Q: What does ML-r2SCAN with HSE06 band edges give for As on Sn's site in SnGeO4 (I41md) (in the growth that favours it most) (remark: further charges may be stable)?
A: The defect formation enthalpy with the Fermi energy at midgap is -0.88 eV.

Q: What does an ML model of the study of a defect (r2SCAN, against HSE06's band edges) give for an interstitial Cl atom in Sc2Si2O7 (scandium pyrosilicate) (Fd-3m, No. 227) (remark: further charges may be stable)?
A: The defect formation energy for a midgap Fermi level, minimized over the allowed atomic chemical potentials is 8.67 eV.

Q: What does ML-r2SCAN with HSE06 band edges give for an interstitial H atom in Os2Si3 (osmium sesquisilicide) (Pbcn, No. 60) (growth conditions giving the lowest defect formation energy) (remark: further charges may be stable)?
A: The defect formation enthalpy with the Fermi energy at midgap is 1.21 eV.

Q: What does ML-r2SCAN with HSE06 band edges give for a Ca antisite on the Te site in Ca3Mg3Te2O12 (P1, No. 1) (growth conditions giving the lowest defect formation energy) (remark: further charges may be stable)?
A: The defect formation enthalpy with the Fermi energy at midgap is 5.60 eV.

Q: What does an ML model of the study of a defect (r2SCAN, against HSE06's band edges) give for Pd incorporated on the Sn sublattice in ordered ZnSnSb0.5As1.5 (C2, No. 5) (remark: further charges may be stable)?
A: The defect formation energy for a midgap Fermi level, minimized over the allowed atomic chemical potentials is 2.02 eV.

Task: estimate the ML-r2SCAN with HSE06 band edges result for In on Ge's site in Sr5Ge3O11 (P-1) (in the growth that favours it most) (remark: further charges may be stable).
Answer: defect formation enthalpy with the Fermi energy at midgap 1.33 eV

Q: What does ML-r2SCAN with HSE06 band edges give for O on Ge's site in Mg3GeO (Pm-3m) (in the growth that favours it most) (remark: further charges may be stable)?
A: The defect formation enthalpy with the Fermi energy at midgap is 3.13 eV.

Q: What does an ML model of the study of a defect (r2SCAN, against HSE06's band edges) give for Sc incorporated on the S sublattice in 2H beta-copper thiocyanate (remark: further charges may be stable)?
A: The defect formation energy for a midgap Fermi level, minimized over the allowed atomic chemical potentials is 4.56 eV.

Task: estimate the ML-r2SCAN+rVV10 with HSE06 band edges result for Cl incorporated on the Te sublattice in ordered AgGa0.5Al0.5Te2 (I-4, No. 82) (growth conditions giving the lowest defect formation energy) (remark: further charges may be stable).
Answer: defect formation enthalpy with the Fermi energy at midgap 1.61 eV

Q: What does an ML model of the study of a defect (r2SCAN+rVV10, against HSE06's band edges, with one trapped carrier's self-interaction removed) give for P incorporated on the S sublattice in Sr2ZnSiS5 (P21/c, No. 14) (remark: further charges may be stable)?
A: The defect formation energy for a midgap Fermi level, minimized over the allowed atomic chemical potentials is 1.11 eV.

Q: What does ML-r2SCAN with HSE06 band edges give for Ge incorporated on the N sublattice in Si3N4 (trisilicon tetranitride) (Fd-3m, No. 227) (growth conditions giving the lowest defect formation energy) (remark: further charges may be stable)?
A: The defect formation enthalpy with the Fermi energy at midgap is 7.54 eV.

Task: estimate the ML-r2SCAN+rVV10 with HSE06 band edges result for K on Ba's site in Ba3P2Se8 (P21/c) (in the growth that favours it most) (remark: further charges may be stable).
Answer: defect formation enthalpy with the Fermi energy at midgap -0.02 eV

Task: estimate the ML-r2SCAN with HSE06 band edges result for the Ga vacancy in GaSc7O12 (R-3, No. 148) (growth conditions giving the lowest defect formation energy) (remark: further charges may be stable).
Answer: defect formation enthalpy with the Fermi energy at midgap 1.92 eV

Task: estimate the ML-r2SCAN+rVV10 with HSE06 band edges result for a Sr antisite on the Mg site in SrMg2Sb2 (I-4, No. 82) (growth conditions giving the lowest defect formation energy) (remark: further charges may be stable).
Answer: defect formation enthalpy with the Fermi energy at midgap 0.94 eV

Task: estimate the ML-r2SCAN with HSE06 band edges result for an interstitial H atom in ordered Mg0.75Hg0.25S (P-4m2, No. 115) (growth conditions giving the lowest defect formation energy) (remark: further charges may be stable).
Answer: defect formation enthalpy with the Fermi energy at midgap 1.11 eV

Task: estimate the ML-r2SCAN+rVV10 with HSE06 band edges result for Pr incorporated on the Ba sublattice in BaGeS3 (Pnma, No. 62) (growth conditions giving the lowest defect formation energy) (remark: further charges may be stable).
Answer: defect formation enthalpy with the Fermi energy at midgap 0.40 eV

Task: estimate the ML model of the study of a defect (r2SCAN, against HSE06's band edges, with one trapped carrier's self-interaction removed) result for Mn on Zr's site in Na3LiZr2S6 (C2/m) (remark: further charges may be stable).
Answer: defect formation energy for a midgap Fermi level, minimized over the allowed atomic chemical potentials 0.32 eV

Task: estimate the ML-r2SCAN with HSE06 band edges result for the Na vacancy in NaBeN (I41/acd, No. 142) (growth conditions giving the lowest defect formation energy) (remark: further charges may be stable).
Answer: defect formation enthalpy with the Fermi energy at midgap 1.31 eV

Q: What does ML-r2SCAN with HSE06 band edges give for Nb incorporated on the Zr sublattice in Sr7Zr(BO3)6 (R-3, No. 148) (growth conditions giving the lowest defect formation energy) (remark: further charges may be stable)?
A: The defect formation enthalpy with the Fermi energy at midgap is 0.56 eV.

Task: estimate the ML model of the study of a defect (r2SCAN+rVV10, against HSE06's band edges) result for an interstitial C atom in Bi3SbTe6 (P21/m, No. 11) (remark: further charges may be stable).
Answer: defect formation energy for a midgap Fermi level, minimized over the allowed atomic chemical potentials 3.69 eV

Task: estimate the ML model of the study of a defect (r2SCAN, against HSE06's band edges) result for Mg on Ga's site in InGa3N4 (Cm) (remark: further charges may be stable).
Answer: defect formation energy for a midgap Fermi level, minimized over the allowed atomic chemical potentials 0.74 eV

Q: What does ML-r2SCAN with HSE06 band edges give for Mo incorporated on the Na sublattice in RbNaSO4 (P31c, No. 159) (growth conditions giving the lowest defect formation energy) (remark: further charges may be stable)?
A: The defect formation enthalpy with the Fermi energy at midgap is 3.22 eV.

Q: What does ML-r2SCAN with HSE06 band edges give for Y on Ca's site in CaZn3SiCl4 (I41/a) (in the growth that favours it most) (remark: further charges may be stable)?
A: The defect formation enthalpy with the Fermi energy at midgap is 0.54 eV.

Task: estimate the ML-r2SCAN with HSE06 band edges result for a Ge antisite on the Si site in ordered Ge0.5Si0.5O2 (P21, No. 4) (growth conditions giving the lowest defect formation energy) (remark: further charges may be stable).
Answer: defect formation enthalpy with the Fermi energy at midgap 0.23 eV

Task: estimate the ML-r2SCAN with HSE06 band edges result for Sr on La's site in Sr2LaTaO6 (P21/c) (in the growth that favours it most) (remark: further charges may be stable).
Answer: defect formation enthalpy with the Fermi energy at midgap -0.44 eV

Task: estimate the ML-r2SCAN with HSE06 band edges result for Cl incorporated on the O sublattice in Tb2Ti2O5S2 (I4/mmm, No. 139) (growth conditions giving the lowest defect formation energy) (remark: further charges may be stable).
Answer: defect formation enthalpy with the Fermi energy at midgap 1.01 eV

Q: What does ML-r2SCAN with HSE06 band edges give for an interstitial H atom in MgSiO3 (magnesium metasilicate) (R-3, No. 148) (growth conditions giving the lowest defect formation energy) (remark: further charges may be stable)?
A: The defect formation enthalpy with the Fermi energy at midgap is 2.24 eV.

Task: estimate the ML-r2SCAN with HSE06 band edges result for Ti on Tl's site in KTlTiO3 (P21/m) (in the growth that favours it most) (remark: further charges may be stable).
Answer: defect formation enthalpy with the Fermi energy at midgap 2.48 eV

Q: What does ML-r2SCAN+rVV10 with HSE06 band edges give for As vacancy in K2As3 (Fmmm) (in the growth that favours it most) (remark: further charges may be stable)?
A: The defect formation enthalpy with the Fermi energy at midgap is 0.83 eV.

Task: estimate the ML-r2SCAN with HSE06 band edges result for a native O interstitial in Na2BaO2 (I4/mmm, No. 139) (growth conditions giving the lowest defect formation energy) (remark: further charges may be stable).
Answer: defect formation enthalpy with the Fermi energy at midgap 0.96 eV

Q: What does an ML model of the study of a defect (r2SCAN+rVV10, against HSE06's band edges) give for interstitial H in As2Te2Se (R-3m) (remark: further charges may be stable)?
A: The defect formation energy for a midgap Fermi level, minimized over the allowed atomic chemical potentials is 1.51 eV.

Task: estimate the ML-r2SCAN+rVV10 with HSE06 band edges result for Se incorporated on the As sublattice in Ba2Sr3As4 (P21/c, No. 14) (growth conditions giving the lowest defect formation energy) (remark: further charges may be stable).
Answer: defect formation enthalpy with the Fermi energy at midgap 0.25 eV